Machine-learning estimates, not calculations

Formula & Method & Remark & Work of separation W$_{sep}$ [J m-2] \\
\hline
beryllium(0001) grown on SrPd$_5$(11$\bar{2}$1) & ML-predicted r2SCAN+rVV10 & - & 3.5 \\
Ce(001) on BaSO4(100) (baryte structure) & ML-predicted r2SCAN+rVV10 & this method failed a lab check: a work of adhesion's change between two substrates & 0.9 \\
zirconium monogermanide (110) grown on tin monoxide (001) & ML-predicted r2SCAN+rVV10 & this method failed a lab check: work of separation & 0.8 \\
P6/mmm LaZn5(11-21) on P3221 CaIr2P2(10-10) & ML-predicted r2SCAN+rVV10 & this method failed a lab check: work of separation & 2.4 \\
Ga$_2$AsP(100) [zincblende (110)] grown on yttrium fluorosulfide (10$\bar{1}$0) & ML-predicted r2SCAN+rVV10 & - & 0.8 \\
cadmium(0001) grown on zinc telluride (111)A & ML-predicted r2SCAN+rVV10 & this method failed a lab check: work of separation & 0.5 \\
tantalum triselenide (10$\bar{2}$) grown on Sr$_3$SiO(100) & ML-predicted r2SCAN+rVV10 & this method failed a lab check: work of separation & 1.3 \\
P63/mmc Re(10-11) on Fm-3m HfB12(100) & ML-predicted r2SCAN+rVV10 & - & 5.4 \\
potassium hydride (110) grown on potassium selenide (110) & ML-predicted r2SCAN+rVV10 & - & 0.6 \\
Ce(111) on TiC(110) (rock salt structure) & ML-predicted r2SCAN+rVV10 & this method has passed no lab check, and failed one on pairs that react & 4.1 \\
Pt$_3$Ge$_2$(101) grown on Nb$_3$B$_4$(001) & ML-predicted r2SCAN+rVV10 & - & 4.1 \\
zirconium triselenide (001) grown on tetragonal zirconia(100) & ML-predicted r2SCAN+rVV10 & - & 0.6 \\
P42/mnm MoO2(100) on I4/mmm Rb2HgO2(001) & ML-predicted r2SCAN+rVV10 & this method failed a lab check: work of separation & 0.3 \\
P63/mmc Mg(0001) on P-3m1 Ba3MgNb2O9(0001) & ML-predicted r2SCAN+rVV10 & this method failed a lab check: work of separation & 1.2 \\
Pm-3m MgAu(110) on Fm-3m Co(111) & ML-predicted r2SCAN+rVV10 & - & 2.7 \\
strontium chloride (111) grown on hexagonal cadmium selenide (0001)A & ML-predicted r2SCAN+rVV10 & - & 0.6 \\